{"formula": "La5Mo2O12", "sg": "P1, triclinic", "xc": "ML-r2SCAN+U", "remark": "without LO-TO splitting", "highest Γ-point phonon frequency [cm^-1]": 726}
{"formula": "Pu2Ti2O5Te2", "sg": "I4/mmm", "xc": "ML-r2SCAN+rVV10", "predicted electronic band gap [eV]": 0.00}
{"formula": "amorphous Bi0.36Ti0.33Nb0.19La0.12O1.855", "xc": "ML-r2SCAN+rVV10", "remark": "a learned potential made the glass", "Young's modulus E [GPa]": 75}
{"formula": "MgAl2SiN4", "sg": "I-42m, tetragonal", "case": "La_Mg", "xc": "ML-DFT-HSE06", "remark": "further charges may be stable", "transition level ε(0/1+) measured from the VBM [eV]": 4.41}
{"formula": "Sc5ZnBiSb3", "sg": "P63/mcm", "xc": "ML-DFT-r2SCAN", "remark": "without LO-TO splitting", "highest Γ-point phonon frequency [cm^-1]": 252}
{"formula": "CdAlAsTe (10-14) surface", "sg": "R3m, rhombohedral", "xc": "ML-DFT-r2SCAN", "surface formation energy [J m-2]": 0.50}
{"formula": "Ba2FeSbSe5", "sg": "P-1", "case": "(103) surface", "xc": "ML-r2SCAN+rVV10", "surface formation energy [J m-2]": 0.40}
{"formula": "1L PtTe2 supported on NiAl (110)", "xc": "ML-r2SCAN+rVV10 with HSE06 band edges", "remark": "this method failed a lab check", "Schottky barrier height for electrons [eV]": 0.86}
{"formula": "Li6MgO4", "sg": "P42/nmc, tetragonal", "xc": "ML-DFT-r2SCAN", "mh [m0]": 3.7}
{"formula": "GdIr5", "sg": "P6/mmm, hexagonal", "xc": "ML-DFT-r2SCAN", "predicted electronic band gap [eV]": 0.00}
{"formula": "SrGeTeO6", "sg": "P312, trigonal", "case": "La_Sr, at the chemical potential limit most favorable to the defect", "xc": "ML-r2SCAN with HSE06 band edges", "remark": "further charges may be stable", "energy of defect formation with the Fermi level at the gap centre [eV]": -0.50}
{"formula": "Zr3Te8O22", "sg": "P-1, triclinic", "xc": "ML-r2SCAN+U+rVV10", "mh [m0]": 4.1}